Rough figures, taken from calculations and perturbed at random

Compound; Case; Functional; Energy released by the reaction C_O(+4) + Sr_Hf(-2) → C_O–Sr_Hf(+2) [eV]
baddeleyite-type HfO2; complex of C on the O site and Sr on the Hf site; approximate HSE06; 2.69